Surrogate-model predictions

[ML-r2SCAN+rVV10] orthorhombic CoB(210) on top of cubic CeO2(110) (remark: this method failed a lab check: work of separation): work of separation = 1.77 J/m2
[ML-r2SCAN+rVV10] Hf(0001)/MoN-terminated MoN(11−20) (δ-MoN structure) (remark: this method has passed no lab check, and failed one on pairs that react): work of separation = 4.67 J/m2
[ML-r2SCAN+rVV10] tetragonal Ba2SnO4(001) on top of palmierite-type Ba3V2O8(0001): work of separation = 0.53 J/m2
[ML-r2SCAN+rVV10] cubic Cs2TeBr6(100) on top of tetragonal ZnGa2Se4(100): work of separation = 0.16 J/m2
[ML-r2SCAN+rVV10] orthorhombic Cu3Sn(100) on top of hexagonal Pd2Si(11-21): work of separation = 2.67 J/m2
[ML-r2SCAN+rVV10] hexagonal Pt2Ge(10-10) on top of orthorhombic Ag2O3(010) (remark: this method failed a lab check: work of separation): work of separation = 3.44 J/m2
[ML-r2SCAN+rVV10] cubic HfN(100) on top of cubic CaO(100) (remark: this method failed a lab check: work of separation): work of separation = 0.7 J/m2
[ML-r2SCAN+rVV10] Pm-3m Ti3AlC(111) on P-6m2 WC(10-11): work of separation = 4.79 J/m2